Surrogate-model predictions

ML-estimated HSE06 run on m-hafnia, Zr–Na complex (Zr_{Hf}–Na_{i}) (remark: shallow levels aren't counted) finished: E(0/-) - E_VBM = 5.45 eV
ML-predicted HSE06 run on monoclinic zirconium dioxide in P2_1/c, Hf–Li complex (Hf_{Zr}–Li_{i}) (remark: shallow levels aren't counted) finished: E(+/-) - E_VBM = 5.06 eV